Estimates only: a machine-learned model predicted what each named method would give, and no value below is a calculation or measurement. Some random noise has been added.

Based on ML-estimated DFT-r2SCAN, the work of separation (relaxed, with the impurity staying on whichever surface gives the lower energy) for an overlayer of NiAl(110) on Sc₂O₃(110) with a sheet density of 1.3e15 nitrogen atoms per cm² at the buried interface (remark: not checked against measurements) is estimated at 0.6 J/m².
We consider Nb(110) on BaF₂(110) with 3/4 ML of boron between them (remark: this method failed a lab check: a work of adhesion's change between two substrates), for which the ML-estimated r²SCAN+rVV10 work of separation (relaxed separated slabs minus the joined interface, per unit area, with the impurity on its preferred side) is 0.7 J/m².
Next is an overlayer of Mo(110) on baddeleyite-type HfO₂(111) with sulfur at a dose of 8.2e14 cm^-2 at the buried interface (remark: this method failed a lab check: a work of adhesion's change between two substrates), where ML-estimated r²SCAN+rVV10 puts the work of separation (relaxed, with the impurity staying on whichever surface gives the lower energy) at about 0.54 J/m².
ML-estimated DFT-r2SCAN puts the relaxed work of adhesion for LaInO₃(001) covered first with chromium at 11.3 atoms per nm² and then with Pt(111) (remark: not checked against measurements) at 2.4 J/m².
Q: What is the ML-estimated DFT-r2SCAN relaxed separation work for β-silicon nitride-type Si₃N₄(0001) covered first with sulfur at an areal density of 2.0 nm^-2 and then with Rh(001) (remark: not checked against measurements)? A: 1.4 J/m².
Modelling the W(110)/WSi₂(101) junction incorporating an amount of manganese equivalent to 1.05 ML (remark: not checked against measurements) with ML-estimated DFT-r2SCAN, one finds that the impurity-modified work of separation is about 4.78 J/m².
According to ML-estimated r²SCAN+rVV10, the relaxed interfacial work of separation for In(101) on VC(001) with titanium at 9.9 atoms per nm² trapped beneath the film (remark: this method has passed no lab check, and failed one on pairs that react) equals 3.1 J/m².
The short answer is that the ML-estimated r²SCAN+rVV10 relaxed separation work for Sn(100) on polar orthorhombic hafnia-type ZrO₂(210) with 7.8 boron atoms per square nanometre where the two meet (remark: this method failed a lab check: a work of adhesion's change between two substrates) is about 0.59 J/m².
